These calculated values have been blurred a little, so none is exact.

For diffusion of interstitial boron in In2O3 (Ia-3, no. 206, bixbyite, +3 charge state), we find the approximate DFT-HSE06 E_m (3D) to be 1.96 eV.
For HfSe3 on CdI2 (remark: this method failed a lab check: barrier for holes), the valence band offset E_v(bottom layer) − E_v(top layer) expected from approximate r2SCAN+rVV10 with HSE06 band edges is about -1.1 eV.
For a Σ13(510) copper grain boundary containing a monovacancy at the compressed site, O substituted at the spacious site and one C atom in interstitial void 1, we find the approximate HSE06 (Ansatz, on a learned potential's structure, coarse mesh) E_seg per defect to be -0.78 eV.
According to approximate DFT-HSE06, the solute energy within AlAs referenced to that within GaAs for H_i at the AlAs/GaAs(001) heterointerface (1.56×10¹⁴ per cm²) (remark: a nearly equal site gives another shift) equals about -0.23 eV.
For vacancy-assisted diffusion of substitutional germanium on aluminum sites in Al2O3 (C2/m, no. 12, θ-phase, -2 charge state), the energy at the top of the highest solute-atom jump expected from approximate DFT-HSE06 is 3.1 eV.
Entry for Ga on Hf's site next to Mg on Hf's site in HfZrO4 (Pc, an ordered alloy) (remark: some electrons of Ga_Hf–Mg_Hf(-5) may be the host's own; Ga_Hf–Mg_Hf(-5) may not be converged; the host may rearrange around Ga_Hf–Mg_Hf(-5)): approximate DFT-HSE06 transition level ε(-3/-5) measured from the VBM = 5.65 eV.
With approximate DFT-r2SCAN, the lowest energy found at a separation of 5.45 Å relative to the nearest-neighbor pair (charge state +1) for the complex formed by a substitutional indium dopant and a substitutional sulfur dopant in c-Si is about 1.23 eV.
Turning to vacancy-assisted diffusion of substitutional oxygen on nitrogen sites in AlN (P63mc, no. 186, wurtzite, +2 charge state) (remark: The guest and the vacancy have formal charges of one sign, so they may repel, and be kept together only by the definition), the approximate DFT-r2SCAN upper bound to the energy barrier for migration in three dimensions amounts to 4.37 eV.
With exchange and correlation described by approximate DFT-r2SCAN, the energy at the top of the highest solute-atom jump for vacancy-assisted diffusion of substitutional zinc on gallium sites in GaSb (F-43m, no. 216, zinc-blende, -4 charge state) (remark: The guest and the vacancy have formal charges of one sign, so they may repel, and be kept together only by the definition) is about 1.6 eV.
We report the approximate DFT-HSE06 binding energy (neutral defects, positive if bound) for C on N's site next to S on N's site in BN (F-43m) as 5.34 eV.
[approximate DFT-r2SCAN] The migration barrier along [1 0 1] for Cr migration by the interstitial mechanism in HfO2 (P21/c, monoclinic, charge +3, unpaired electrons: 3) is about 2.75 eV.
